# Properties predicted by machine learning for real and hypothetical materials (not calculations)

Crystal & Space group & Method & Valence spin splitting coefficient α [eV Å] \\
\hline
trigonal BeNb$_2$Zn$_3$Pd$_3$Se$_{12}$ & P$\bar{3}$m1, No. 164 & ML-r2SCAN + spin-orbit coupling & 0.000 \\
triclinic C$_{24}$H$_{38}$Au$_2$ & P$\bar{1}$, No. 2 & ML-r2SCAN + spin-orbit coupling & 0.000 \\
orthorhombic BCTSe (BaCu$_2$SnSe$_4$) & Ama2, No. 40 & ML-r2SCAN + spin-orbit coupling & 0.102 \\
TbInSiO5 & P21/c & ML-r2SCAN + spin-orbit coupling & 0.000 \\
Rb6H4S & Cmcm & ML-r2SCAN + spin-orbit coupling & 0.000 \\
rhombohedral ZrSn(BO$_3$)$_2$ & R$\bar{3}$, No. 148 & ML-r2SCAN + spin-orbit coupling & 0.000 \\
rhombohedral RbNa$_2$In$_3$F$_{12}$ & R$\bar{3}$m, No. 166 & ML-r2SCAN + spin-orbit coupling & 0.000 \\
monoclinic RbTaOBr$_2$Cl$_2$ & C2, No. 5 & ML-r2SCAN + spin-orbit coupling & 0.255 \\
tetragonal BaSrMg$_4$P$_4$ & I4/mmm, No. 139 & ML-r2SCAN + spin-orbit coupling & 0.000 \\
triclinic Ta$_2$Nb$_4$O$_{15}$ & P1, No. 1 & ML-r2SCAN + spin-orbit coupling & 0.075 \\
monoclinic scandium sesquitelluride (Sc$_2$Te$_3$) & C2/c, No. 15 & ML-r2SCAN + spin-orbit coupling & 0.000 \\
monoclinic Sr$_4$O$_3$F$_2$ & C2/m, No. 12 & ML-r2SCAN + spin-orbit coupling & 0.000 \\
LiGaS2 & Pnma & ML-r2SCAN + spin-orbit coupling & 0.000 \\
monoclinic Sc$_2$Sn$_3$B$_2$S$_9$ & P2$_1$/c, No. 14 & ML-r2SCAN + spin-orbit coupling & 0.000 \\
LiBiO2 & Fdd2 & ML-r2SCAN + spin-orbit coupling & 0.395 \\
monoclinic Na$_4$CuO$_3$ & Cc, No. 9 & ML-r2SCAN + spin-orbit coupling & 0.048 \\